KLi₂AsS₄ in I4̄2m by ML-r2SCAN+rVV10 -> mean linear CTE at room temperature 24 ×10⁻⁶ K⁻¹
Pt3Ag10 in Cm by ML-r²SCAN -> ħω_p 5.9 eV
Ca₄CSn₃Si₁₂O₃₆ in P312 by ML-HSE -> estimated E_gap 5.8 eV
TiTe (0001) in P6₃/mmc by ML-RPBE -> E_ad of N using RPBE -2.0 eV